ML estimates for possibly hypothetical materials (not first-principles results):

## orthorhombic In4Se3(100)/tetragonal SnO2(110) junction, fit 3
ML-r2SCAN+rVV10 with HSE06 band edges results
band offset VBM(In4Se3) − VBM(SnO2): 3.08 eV